Zr3VSb [C2/m] was studied in ML-DFT-r2SCAN, where its highest plasma frequency equals 1.99 eV. AuAsHf [C2, no. 5] was studied in ML-r2SCAN+rVV10, where its highest plasma frequency equals 2.98 eV. Within ML-r2SCAN+rVV10, MgYB2Te4 [P2/m, no. 10] is found to have a highest plasma frequency of 3.09 eV. Within ML-DFT-r2SCAN, Y4ZrCr5 [P4/mmm, no. 123] is found to have a highest plasma frequency of 3.16 eV. Within ML-DFT-r2SCAN, MgGa6Rh2Au4 [P-6m2] is found to have a highest plasma frequency of 5.90 eV. TbBe2Ge2 [P-3m1] was studied in ML-DFT-r2SCAN, where its highest plasma frequency equals 5.53 eV. Within ML-DFT-r2SCAN, Ni8BSi2 [C2/m, no. 12] is found to have a highest plasma frequency of 4.22 eV. Within ML-DFT-r2SCAN, MgAg3Al [P4/mmm, no. 123] is found to have a highest plasma frequency of 7.60 eV. BaCu4Ru6 [P-6m2, no. 187] was studied in ML-DFT-r2SCAN, where its highest plasma frequency equals 4.84 eV. RhBi2 [P-1] was studied in ML-r2SCAN+D4, where its highest plasma frequency equals 2.27 eV. CsTeBi3 [Pnna, no. 52] was studied in ML-r2SCAN+rVV10, where its highest plasma frequency equals 2.35 eV. Within ML-DFT-r2SCAN, La3CaMg3 [Cmmm, no. 65] is found to have a highest plasma frequency of 2.73 eV. Within ML-DFT-r2SCAN, Ta5Ge [Cmmm, no. 65] is found to have a highest plasma frequency of 4.19 eV. Within ML-DFT-r2SCAN, Y3Ti14Ni6Ge3P11 [P4/nmm, no. 129] is found to have a highest plasma frequency of 2.56 eV. Sc3Bi2S [C2/m, no. 12] was studied in ML-r2SCAN+rVV10, where its highest plasma frequency equals 3.31 eV. Within ML-DFT-r2SCAN, TiNbAlRuRhO9 [Ama2, no. 40] is found to have a highest plasma frequency of 0.83 eV. Within ML-DFT-r2SCAN, Pd3BiSb [C2/m, no. 12] is found to have a highest plasma frequency of 5.14 eV. ThAlSi [Cmcm, no. 63] was studied in ML-DFT-r2SCAN, where its highest plasma frequency equals 4.09 eV. K2Ag5In4 [Fmmm, no. 69] was studied in ML-DFT-r2SCAN, where its highest plasma frequency equals 4.49 eV. Within ML-DFT-r2SCAN, ZrPd14Rh8 [P6_3/mmc, no. 194] is found to have a highest plasma frequency of 3.97 eV. Within ML-DFT-r2SCAN, Mg3PdIn3 [P6_3/mmc, no. 194] is found to have a highest plasma frequency of 6.29 eV. Within ML-DFT-r2SCAN, Y3MgNi2 [P4/mmm, no. 123] is found to have a highest plasma frequency of 4.66 eV. Within ML-DFT-r2SCAN, Mo4SnO2Sb [P-6m2, no. 187] is found to have a highest plasma frequency of 4.90 eV. Within ML-DFT-r2SCAN, Ba3Ca3Si3W4 [P4mm, no. 99] is found to have a highest plasma frequency of 2.09 eV. Within ML-DFT-r2SCAN, Ti2VZn [P4/mmm, no. 123] is found to have a highest plasma frequency of 2.14 eV. Within ML-DFT-r2SCAN, Ba6IrPd2 [Pnnm, no. 58] is found to have a highest plasma frequency of 2.00 eV. Within ML-DFT-r2SCAN, BaPtSc3 [I4mm] is found to have a highest plasma frequency of 2.17 eV. BaV9Ni4IrRh3 [Cmce, no. 64] was studied in ML-DFT-r2SCAN, where its highest plasma frequency equals 2.68 eV. Within ML-DFT-r2SCAN, CaAl12 [I4/mmm, no. 139] is found to have a highest plasma frequency of 8.05 eV. YbBeZn5Ga3Sn [I4/mmm, no. 139] was studied in ML-DFT-r2SCAN, where its highest plasma frequency equals 5.84 eV. Mg2Rh4Pt2B [I4/mmm, no. 139] was studied in ML-DFT-r2SCAN, where its highest plasma frequency equals 5.45 eV. W2RhPt3 [Cm, no. 8] was studied in ML-DFT-r2SCAN, where its highest plasma frequency equals 5.32 eV.